At the ML-DFT-r2SCAN level, LiP4N7 [Pmn21] shows an estimated band gap of 4.80 eV.

At the ML-DFT-r2SCAN level, a (112)-oriented YAl4 surface [I4/mmm] shows an adsorption energy of O by r2SCAN of -1.88 eV.

According to ML-HSE06 with spin–orbit coupling, the In0.6875Ga0.3125As/AlSb interface grown on InAs(110) (remark: this method failed a lab check) has a hole barrier from the first layer into the second of -0.19 eV.

At the ML-DFT-r2SCAN level, the Sb–Ca exchange defect in Ca3Sb2 [Pnma] (charge: 0) shows an energy to exchange two nearby atoms of 4.96 eV.

At the ML-r²SCAN+rVV10 level, C4H9Br2NO2Pb2 [P-1] shows an electron effective mass of 1.17 electron masses.

According to ML-HSE06 with spin–orbit coupling, In0.5625Al0.4375Sb/AlAs0.125Sb0.875 on InP(001) (remark: this method failed a lab check) has a hole barrier from the first layer into the second of 0.53 eV.

At the ML-DFT-r2SCAN level, Hf3PbC2Bi [P-6m2] shows a formation energy of -0.67 eV per atom.

According to ML-r²SCAN+rVV10, CaWO4(001) with an Ag(001) overlayer (remark: this method failed a lab check) has a work of separation of 0.47 J/m².